Properties predicted by machine learning for real and hypothetical materials:

With ML-r2SCAN+rVV10 with HSE06 band edges, we obtain for the C2/c Y$_2$SiO$_5$ (10-1)/R-3m Ca$_2$AsI (10-14) interface a valence offset (film less substrate) of -3.73 eV.
Calculations on CaRh5S3 (space group Cmcm) with ML-r2SCAN yield a predicted band gap of 0.00 eV.
Calculations on amorphous Ge9Si12Te79 with ML-r2SCAN with HSE06's shift (remark: a learned potential made the glass; this method failed a lab check) yield a predicted Tauc gap of 0.71 eV.
Calculations on the R-3m Sr$_3$V$_2$O$_8$ (0001)/Pm-3m SrTiO$_3$ (100) interface with ML-r2SCAN+rVV10 with HSE06 band edges yield a valence offset (film less substrate) of -0.69 eV.
With ML-r2SCAN, we obtain for Ba$_2$PtAg$_3$Tl$_4$ (space group P-4m2) a plasma frequency of 4.17 eV.
With ML-r2SCAN+rVV10, we obtain for a (11-23)-oriented surface of V$_2$Te$_3$ (space group R-3) a surface energy of 0.59 J/m2.
With ML-r2SCAN, we obtain for Ba3VZn2Si3 (space group Cmcm) an energy of formation of -0.37 eV/atom.
Calculations on the a-Si$_{0.9}$Y$_{0.1}$O$_{1.95}$/MoSe$_2$ monolayer heterojunction with ML-r2SCAN with hybrid band edges (remark: a learned potential made the glass; this method failed a lab check) yield an electron barrier of 2.50 eV.
With ML-r2SCAN, we obtain for VFe$_2$Pt$_9$ (space group P4/mmm) an energy of formation of -0.38 eV/atom.
Calculations on O hopping between interstitial positions in Li$_2$MnGeO$_4$ (space group Pmn2$_1$) (path: the easiest) with ML-HSE06 on a learned potential's paths yield a migration barrier of 0.76 eV.
With ML-r2SCAN with HSE06 band edges, we obtain for the interface between Ti$_2$Pd$_3$ and AlSb (110) (remark: this method failed a lab check) an electron barrier of 0.91 eV.
With ML-r2SCAN, we obtain for a (111)-oriented surface of Ba$_2$PdZn (space group Amm2) a surface energy of 0.44 J/m2.
Calculations on a (0001)-oriented surface of Y$_4$Zr$_3$Sn$_4$Rh$_2$Au$_2$ (space group R-3) with ML-r2SCAN yield a surface energy of 1.29 J/m2.
Calculations on a neutral Co vacancy in LaFeCoSi (space group F-43m) (Co-rich) with ML-r2SCAN yield a defect formation energy of -0.26 eV.
Calculations on CsLa3TlBi4Au3 (space group I-43d) (at 300 K) with ML-r2SCAN yield an isotopically pure lattice thermal conductivity of 0.79 W/(m K).
Calculations on Cs$_2$CdFe(CN)$_6$ (space group Fm-3m) with ML-r2SCAN yield a shear modulus of 12.0 GPa.
Calculations on the (210) surface of Cr3Ga (space group Pm-3n) with ML-r2SCAN yield a work function of 4.27 eV.
Calculations on a Vac(Rb)^{0} center in RbVWO6 (space group Cc, no. 9) (Rb-rich conditions) with ML-r2SCAN yield a defect formation energy of 5.56 eV.
Calculations on the interface between WNi$_4$ and Ge (001) with ML-r2SCAN with HSE06 band edges (remark: this method failed a lab check) yield an electron barrier of 0.60 eV.
With ML-r2SCAN, we obtain for Si$_{0.6}$Al$_{0.4}$O$_{1.035}$N$_{0.51}$ glass (remark: a learned potential made the glass) a predicted gap with tail states of 3.61 eV.
With ML-r2SCAN, we obtain for a Pt$_3$Bi gate on a-ZrO$_2$ (remark: a learned potential made the glass; this method failed a lab check) an effective work function of 4.58 eV.
With ML-r2SCAN+rVV10, we obtain for Si$_{36}$Se$_7$S$_{57}$ glass (remark: a learned potential made the glass) a density of 2.10 g/cm³.
With ML-HSE06 + SOC, we obtain for In0.375Al0.625As0.5625Sb0.4375/Al0.25Ga0.75Sb on GaSb(001) (remark: this method failed a lab check) an electron barrier from the first layer into the second of 0.16 eV.
Calculations on the (510) surface of ZrGe3O8 (space group Cm) with ML-r2SCAN+rVV10 yield a surface energy of 1.20 J/m2.